ML-r2SCAN with HSE06 band edges gives an interstitial H atom (H$_{i}$) in titania (Pbcn, no. 60) (under the most favorable growth conditions for the defect) (remark: further charges may be stable) a formation energy for E$_{F}$ in the middle of the band gap of -0.2 eV.